YbPr2O4Cl [P4/mmm, No. 123], evaluated at temperature T = 300 K
functional: ML-r2SCAN
median free path (heat carriers): 18.1 nm

K4CdP2 [R-3m], at 300 K
functional: ML-r2SCAN+rVV10
median free path (heat carriers): 21.6 nm

ordered Hg0.5Zn0.5Se [Cm, No. 8], evaluated at temperature T = 300 K
functional: ML-r2SCAN
median free path (heat carriers): 6.0 nm

Ca2RuH6 [Fm-3m], at 300 K
functional: ML-r2SCAN
median free path (heat carriers): 42 nm

CaCo2(AsO4)2 [P21/c, No. 14], evaluated at temperature T = 300 K
functional: ML-r2SCAN+U
median free path (heat carriers): 12.3 nm

Cs2LuScO4 [Pbcm, No. 57], evaluated at temperature T = 300 K
functional: ML-r2SCAN
median free path (heat carriers): 10.0 nm

TlLaTe2 [R-3m, No. 166], evaluated at temperature T = 300 K
functional: ML-r2SCAN+rVV10
median free path (heat carriers): 13.7 nm

BiSeBr [Pnma, No. 62], evaluated at temperature T = 300 K
functional: ML-r2SCAN+rVV10
median free path (heat carriers): 12.1 nm

SrMgNi(AsO4)2 [P-1, No. 2], evaluated at temperature T = 300 K
functional: ML-r2SCAN+U
median free path (heat carriers): 18.1 nm

Sr2CaCr2O6 [P-4m2, No. 115], evaluated at temperature T = 300 K
functional: ML-r2SCAN+U
median free path (heat carriers): 16.4 nm

MgBr2·9H2O [C2/c, No. 15], evaluated at temperature T = 300 K
functional: ML-r2SCAN
median free path (heat carriers): 8.3 nm

Sr3Ca3As4P2 [P-62m, No. 189], evaluated at temperature T = 300 K
functional: ML-r2SCAN+rVV10
median free path (heat carriers): 33.7 nm

La3MoO6 [P1, No. 1], evaluated at temperature T = 300 K
functional: ML-r2SCAN
median free path (heat carriers): 62 nm

SrCr3Ni8Ge2O20 [P1, No. 1], evaluated at temperature T = 300 K
functional: ML-r2SCAN+U
median free path (heat carriers): 48 nm

Cu2In2SiSe6 [Amm2, No. 38], evaluated at temperature T = 300 K
functional: ML-r2SCAN
median free path (heat carriers): 62 nm

ScInN2 [Pna21], at 300 K
functional: ML-r2SCAN
median free path (heat carriers): 215 nm